# Learned estimates of DFT results for real and hypothetical materials (not calculations)

1. NaF(100) [Fm-3m] grown on BaMg$_{2}$As$_{2}$(0001) [P-3m1]: ML-r²SCAN+rVV10 interface dipole -1.9 eV
2. Pm-3m BaMoO3(100) on Pnma CaZrO3(010): ML-r²SCAN+rVV10 interface dipole 0.6 eV
3. Fm-3m Na2Se(111) on P-6m2 GaSe(0001): ML-r²SCAN+rVV10 interface dipole -0.3 eV
4. Cu$_{2}$GeS$_{3}$(010) [Cc] grown on BaSnO$_{3}$(100) [Pm-3m]: ML-r²SCAN+rVV10 interface dipole 1.0 eV
5. Cmc21 HfGeTe4(010) on Fm-3m LiF(100): ML-r²SCAN+rVV10 interface dipole 0.2 eV
6. P42/mnm MnF2(110) on P31c Si3N4(10-10): ML-r²SCAN+rVV10 interface dipole 0.0 eV
7. SrMoO$_{4}$(001) [I4$_{1}$/a] grown on Al$_{6}$Ge$_{5}$(10-11) [R-3c]: ML-r²SCAN+rVV10 interface dipole -1.0 eV
8. MoC(10-10) [P-6m2] grown on BN(100) [F-43m]: ML-r²SCAN+rVV10 interface dipole 0.1 eV
9. Mg$_{3}$NF$_{3}$(100) [Pm-3m] grown on Cu$_{2}$O(111) [Pn-3m]: ML-r²SCAN+rVV10 interface dipole -1.5 eV
10. YPO$_{4}$(100) [I4$_{1}$/amd] grown on Ba$_{2}$OTe(001) [P4/nmm]: ML-r²SCAN+rVV10 interface dipole 0.7 eV
11. P-43m Cu3VSe4(100) on Amm2 BaTiO3(100), fit 2: ML-r²SCAN+rVV10 interface dipole -0.4 eV
12. Y$_{3}$GaO$_{6}$(110) [Cmc2$_{1}$] grown on SrSnO$_{3}$(001) [Pnma]: ML-r²SCAN+rVV10 interface dipole -0.9 eV
13. PbSe(100) [Fm-3m] grown on InN(0001)A [P6$_{3}$mc]: ML-r²SCAN+rVV10 interface dipole 0.1 eV
14. HfTe$_{3}$(001) [P2$_{1}$/m] grown on BN(0001) [P6$_{3}$/mmc]: ML-r²SCAN+rVV10 interface dipole 0.1 eV
15. CuNbO$_{3}$(110) [C2/m] grown on Ge(110) [Fd-3m], fit 2: ML-r²SCAN+rVV10 interface dipole 0.4 eV
16. Fm-3m BaF2(110) on Fm-3m BaTe(100): ML-r²SCAN+rVV10 interface dipole -1.5 eV
17. SnSe(100) [Pnma] grown on CaSnF$_{6}$(01-12) [R-3]: ML-r²SCAN+rVV10 interface dipole 0.1 eV
18. P63/mmc Nb4AlC3(0001) on F-43m GaAs(100), fit 2: ML-r²SCAN+rVV10 interface dipole -0.9 eV
19. V$_{3}$Sn(110) [Pm-3n] grown on MgMoN$_{2}$(0001) [P6$_{3}$/mmc]: ML-r²SCAN+rVV10 interface dipole 0.8 eV
20. CdF$_{2}$(110) [Fm-3m] grown on Cu$_{2}$SiSe$_{3}$(010) [Cc]: ML-r²SCAN+rVV10 interface dipole -1.3 eV
21. InPO$_{4}$(011) [Cmcm] grown on GaP(110) [F-43m]: ML-r²SCAN+rVV10 interface dipole 0.6 eV
22. SrTe(100) [Fm-3m] grown on Bi$_{2}$MoO$_{6}$(110) [Pca2$_{1}$]: ML-r²SCAN+rVV10 interface dipole 0.1 eV
23. R-3m LaSb5O12(10-14) on Fd-3m Si(110): ML-r²SCAN+rVV10 interface dipole -0.5 eV
24. Ba$_{2}$CaWO$_{6}$(001) [I4/m] grown on ZnFe$_{2}$O$_{4}$(100) [Fd-3m]: ML-r²SCAN+rVV10 interface dipole -2.4 eV
25. BaZnF$_{4}$(110) [Cmc2$_{1}$] grown on MgF$_{2}$(100) [P4$_{2}$/mnm]: ML-r²SCAN+rVV10 interface dipole -1.2 eV
26. ZnCO3(10-14) [R-3c]/BaNiO3(10-10) [P6_3/mmc]: ML-r²SCAN+rVV10 interface dipole 1.6 eV
27. ScAlN$_{2}$(100) [Pmc2$_{1}$] [wurtzite (11-20)] grown on FeAs$_{2}$(010) [Pnnm]: ML-r²SCAN+rVV10 interface dipole -1.9 eV
28. CdS(100) [F-43m] grown on FeAs$_{2}$(101) [Pnnm]: ML-r²SCAN+rVV10 interface dipole 0.3 eV
29. LiI(100) [Fm-3m] grown on Cs$_{2}$S(001) [Pnma]: ML-r²SCAN+rVV10 interface dipole 1.2 eV
30. SrIn$_{2}$P$_{2}$(0001) [P6$_{3}$/mmc] grown on Cu$_{2}$ZnGeSe$_{4}$(101) [I-42m]: ML-r²SCAN+rVV10 interface dipole -0.7 eV
31. LiI(100) [Fm-3m] grown on B$_{6}$O(01-12) [R-3m]: ML-r²SCAN+rVV10 interface dipole -1.3 eV
32. Pm-3m PdCu3(110) on Fm-3m Xe(111), fit 3: ML-r²SCAN+rVV10 interface dipole 1.0 eV